All values below are estimates from a machine-learned model of what the named method would give, not calculations or measurements. Some random noise has been added.

For a system consisting of an interface holding 6.9 atoms of B per square nanometre between Ru(0001) and rock salt-structured LiF(001) (remark: not checked against measurements), the estimated r2SCAN meta-GGA interfacial work of separation (both surfaces relaxed, impurity retained by the one that binds it more strongly) is about 0.6 J m-2.
The estimated HSE06 hybrid DFT value of the association energy (energy cost of separating the pair) for neutral defects for Sb on Si's site next to Se on Si's site in zinc-blende SiGe (F-43m, an ordered alloy) is about 0.23 eV.
Note that the estimated r2SCAN meta-GGA interface segregation energy (lowest-energy interface site minus semiconductor bulk site) for the CoSi2/Ge(111) heterointerface hosting the Ti interstitial (remark: an idealized interface) is about -3.2 eV.
Within estimated r2SCAN meta-GGA, the work of adhesion (energy per area to part the interface into relaxed surfaces, leaving the impurity where the energy is lower) for Ag(111) deposited over F at a dose of 1.4e15 cm^-2 on fluorite-structured NiSi2(111) (remark: not checked against measurements) comes to 0.2 J m-2.
In the case of the Re–Ru complex (Re_Ge–Ru_i) in diamond-cubic Ge (Fd-3m), the complex binding energy (positive = bound) for neutral pair from neutral constituents from estimated HSE06 hybrid DFT is 2.4 eV.
